ML-r2SCAN predicts that C2PdTi [R-3m] has a permittivity at 633 nm (ε2) of 17.2. ML-HSEsol gives BeCd3Te12Zn8 [P1] a magnetic moment of 0.000 μB per atom. ML-r²SCAN+U gives MoO8Si2Zn [C2/m] a density of 4.10 g/cm³. ML-r2SCAN predicts that BaCa2Mn2Zn2 [R-3m] has an interband ε2 (1.25 eV) of 23.5.